Estimated by a model fitted to DFT

crystal, space group, system, method, remark, result
tetragonal GeO2, -, complex of the La-on-Ge substitution and B occupying one Ge site at nearest-neighbour separation, surrogate HSE06, shallow levels aren't counted, ε(0/-1) − E_V 1.12 eV
c-BN, -, Li interstitial and Al on the B sublattice on neighbouring sites, estimated HSE06, shallow levels aren't counted, "+1/-1 level, VBM-referenced 5.2 eV"
HfSiO4, I41/amd, Ni_Si substitutional defect in the first coordination shell of Mn occupying one Hf site, ML-HSE06, shallow levels aren't counted, -3/-4 ionization level above the VBM 4.77 eV
silicon, -, complex of one Co atom in an interstitial position and Bi occupying one Si site at nearest-neighbour separation, estimated HSE06, shallow levels aren't counted, +2/+1 thermodynamic level (from VBM) 0.71 eV
wurtzite AlN, P63mc, sodium replacing an aluminum atom next to the aluminum vacancy, ML-HSE06, shallow levels aren't counted, transition level above valence band (+1/0) 1.22 eV
monoclinic HfO2, P21/c, substitutional Ag on the Hf sublattice next to C in place of one O atom, ML-estimated HSE06, shallow levels aren't counted, -2/-3 level relative to the VBM 4.02 eV
quartz (SiO2), P3221, Ag on Si's site next to Sn on Si's site, surrogate HSE06, shallow levels aren't counted, 0/-1 level relative to the VBM 1.76 eV
2H-MoS2, -, C on Mo's site next to interstitial Na, ML-HSE06, shallow levels aren't counted, 0/-1 thermodynamic level (from VBM) 0.5 eV
theta-Al2O3, -, 1NN complex of one K atom in place of a host Al atom with the O vacancy, ML-estimated HSE06, shallow levels aren't counted, position of the +2/+1 level above the VBM 0.72 eV
InGaZnO4, P2/m, "sodium on the zinc site beside substitutional hafnium on the indium sublattice, an ordered alloy", estimated HSE06, shallow levels aren't counted, position of the +1/0 level above the VBM 0.15 eV
wurtzite GaN, P63mc, Na at an interstitial site in the first coordination shell of substitutional C on the Ga site, surrogate HSE06, shallow levels aren't counted, transition level above valence band (+2/0) 2.82 eV
zinc-blende GaAs, -, Te in place of one As atom next to a Co interstitial, ML-estimated HSE06, shallow levels aren't counted, +2/0 ionization level above the VBM 1.28 eV
4H-SiC, -, Fe-on-C substitution as a nearest neighbour of an empty Si lattice site, ML-estimated HSE06, shallow levels aren't counted, ε(0/-1) referenced to the valence band edge 1.83 eV
monoclinic Ga2O3, -, first-neighbour pair formed by a single Ti atom replacing Ga and a single Ti atom replacing Ga, ML-predicted HSE06, shallow levels aren't counted, ε(+1/0) referenced to the valence band edge 3.63 eV
rhombohedral LaAlO3, -, Be_Al-Sc_Al complex, estimated HSE06, shallow levels aren't counted, transition level above valence band (+2/+1) 0.31 eV
tetragonal SrTiO3, I4/mcm, Nb_Sr-Zr_Sr pair, ML-predicted HSE06, shallow levels aren't counted, position of the +5/+4 level above the VBM 2.35 eV
HfZrO4, Pc, "nearest-neighbor pair of a missing zirconium atom and phosphorus at an oxygen site, an ordered alloy", surrogate HSE06, shallow levels aren't counted, E(-1/-3) − E_VBM 3.51 eV
zinc-blende InP, F-43m, B on the In sublattice immediately neighbouring Ga substituting for P, ML-HSE06, shallow levels aren't counted, +4/+2 ionization level above the VBM 0.09 eV
zinc-blende SiGe, -, "Sr_Si-Sr_Si pair, an ordered alloy", surrogate HSE06, shallow levels aren't counted, transition level above valence band (-1/-2) 0.75 eV
hexagonal La2O3, -, vacancy left by a missing La atom paired with the Fe interstitial at nearest-neighbour distance, surrogate HSE06, shallow levels aren't counted, "-2/-3 level, VBM-referenced 4.22 eV"
"zircon, ZrSiO4", -, vacant O site as a nearest neighbour of C on the Zr sublattice, ML-estimated HSE06, shallow levels aren't counted, "0/-1 level, VBM-referenced 4.61 eV"
zincite (ZnO), -, interstitial C atom next to the Hf_Zn substitutional defect, ML-HSE06, shallow levels aren't counted, energy of the +3/+2 transition above the valence band top 0.53 eV
beta-Si3N4, -, Nb on Si's site next to Te on N's site, surrogate HSE06, shallow levels aren't counted, location of ε(0/-1) above the valence band edge 4.71 eV